Surrogate-model predictions

ordered Hf0.5Zr0.5O2 [Pc], Fe–Ti complex (Fe_Zr–Ti_Hf), atomically ordered alloy | ML-estimated hybrid DFT (HSE06) | complex binding energy (> 0 is attractive) for (Fe_Zr-Ti_Hf)^•• formed from Fe_Zr^• + Ti_Hf^•: 0.07 eV
monoclinic HfO2, interstitial I diffusion, q = +1 | estimated DFT (r2SCAN) | migration barrier: 1.74 eV